Estimates from a network trained on simulations for possibly hypothetical materials:

compound, symmetry, system, functional, remark, result
ErIr2Ge2, P4/nmm, -, ML-DFT-r2SCAN, -, E_f -0.79 eV atom⁻¹
Ag2V3SbP6, R-3c, -, ML-DFT-r2SCAN, -, predicted band-gap energy 0.00 eV
AgMoSe2, P-1, -, ML-DFT-r2SCAN, -, static dielectric constant 19.1
SrF2 (110)/Cu2O (110) heterojunction, -, -, ML-r2SCAN+rVV10 with HSE06 band edges, -, hole barrier from the film into the substrate -4.80 eV
Co2Si-type Pd2Sn, -, -, ML-DFT-r2SCAN, -, G-modulus 28.9 GPa
SrCaTi2O6, Pmc21, (110) slab, ML-DFT-r2SCAN, -, ionisation energy 6.05 eV
Fe2W2O9, P42/n, absolute temperature 300 K, ML-DFT-r2SCAN, -, phonon thermal conductivity of the isotopically pure crystal 2.91 W/(m·K)
CoMnSe3, Pca21, -, ML-r2SCAN+rVV10, without LO-TO splitting, top zone-centre optical mode 266 1/cm
"CdS/In0.375Al0.625As heterostructure, (001) orientation, at the in-plane lattice constant of InP", -, -, ML-HSE06 with spin–orbit coupling, this method failed a lab check, electron barrier from the first layer into the second layer 0.71 eV
Tl (10-10)–ML HfSe2 interface, -, -, ML-r2SCAN+rVV10 with HSE06 band edges, this method failed a lab check, Schottky barrier height for electrons 0.18 eV
VSiO3, C2/c, -, ML-r2SCAN+U, -, bulk modulus K 144 GPa
AgNbO3/K0.5Ag0.5NbO3 on YInO3(001), -, -, an ML model of a dielectric-dependent hybrid with spin–orbit coupling, this method failed a lab check, electron barrier from the first layer into the second layer 0.05 eV
PdTe2–ML HfSe2 interface, -, -, ML-r2SCAN+rVV10 with HSE06 band edges, this method failed a lab check, Schottky barrier height for electrons 0.27 eV
GaSn3As2, Immm, -, ML-DFT-r2SCAN, -, plasma frequency 7.19 eV
TiSe2–ML GaS interface, -, -, ML-r2SCAN+rVV10, -, unrelaxed interfacial cleavage energy 0.25 J m-2
Ti8Nb8AlAg, Fmmm, -, ML-DFT-r2SCAN, -, bulk modulus K 135 GPa
melt-quenched amorphous Hf14Zn14Ga6.8In5.2O60, -, -, ML-r2SCAN+rVV10, a learned potential made the glass, modulus of elasticity 115 GPa
CuCoCr4O8, F-43m, absolute temperature 300 K, ML-DFT-r2SCAN, -, phonon thermal conductivity of the isotopically pure crystal 11.9 W/(m·K)
"a-SiO2/a-HfO2 interface with P–Zr oxide interlayer (cation ratio 50:50, total cation dose 10.9×10¹⁴ cm⁻²)", -, -, ML-DFT-r2SCAN, a learned potential made the glass; this method failed a lab check; the HfO2 is largely crystalline, V_th shift -0.293 V
MoIr–a-HfO2 interface, -, -, ML-DFT-r2SCAN, a learned potential made the glass, work of separation with slabs frozen at the interface geometry 2.80 J m-2
Ca2V2O7 (001)/BaMg2As2 (10-11) heterojunction, -, -, ML-r2SCAN+rVV10 with HSE06 band edges, -, hole barrier from the film into the substrate -3.95 eV
Bi2V4O13, Cmc21, -, ML-DFT-HSE06, -, predicted band-gap energy 3.22 eV
BaS (100)/t-ZrO2 (001) heterojunction, -, -, ML-r2SCAN+rVV10 with HSE06 band edges, -, hole barrier from the film into the substrate 2.67 eV
Ca2CoO3, Immm, "paired Ca-on-Co and Co-on-Ca antisites, charge: 0", ML-DFT-r2SCAN, -, antisite pair formation energy (nearby sites) 1.30 eV